# Estimates from a network trained on simulations for possibly hypothetical materials (not simulated directly)

crystal	space group	system	theory	remark	midgap formation energy [eV]
AlP	F-43m, no. 216	Si dopant on an Al site, in the growth that favours it most	ML-r2SCAN with HSE06 band edges	further charges may be stable	-0.1